Surrogate-model predictions

[ML-predicted r²SCAN+rVV10] LaSe(100) on LiTl(110): ideal work of separation = 0.87 J/m2
[ML-predicted r²SCAN+rVV10] ScPt3(100) on Ba2SnO4(001) (remark: this method failed a lab check: work of separation): ideal work of separation = 1.96 J/m2
[ML-predicted r²SCAN+rVV10] NbB(010) on ErMg(111): ideal work of separation = 3.31 J/m2
[ML-predicted r²SCAN+rVV10] Ni(001)/V2C(110) (ζ-Fe2N type) interface (remark: this method has passed no lab check, and failed one on pairs that react): ideal work of separation = 4.58 J/m2
[ML-predicted r²SCAN+rVV10] YSi(111) on Ni2In3(10-10): ideal work of separation = 2.39 J/m2
[ML-predicted r²SCAN+rVV10] TbHg(111) on TiB(001): ideal work of separation = 3.14 J/m2
[ML-predicted r²SCAN+rVV10] Tm(10-11) on cubic NbN(100): ideal work of separation = 2.93 J/m2
[ML-predicted r²SCAN+rVV10] TaB(010) on NbB2(0001): ideal work of separation = 6.12 J/m2
[ML-predicted r²SCAN+rVV10] TiSe2(0001) on α-W(100): ideal work of separation = 2.43 J/m2
[ML-predicted r²SCAN+rVV10] Imm2 Cu2SnTe3(010) on I4/mmm K2UO4(001) (remark: this method failed a lab check: work of separation): ideal work of separation = 0.26 J/m2
[ML-predicted r²SCAN+rVV10] Ag2SeO4(001) on MgBr2(0001): ideal work of separation = 0.25 J/m2
[ML-predicted r²SCAN+rVV10] cubic GeTe(100) on MgSe2(100): ideal work of separation = 0.36 J/m2